# Learned estimates of DFT results

monoclinic HfNiSeN2 (space group C2/c) by ML-r2SCAN+rVV10 -> shear modulus G 37.0 GPa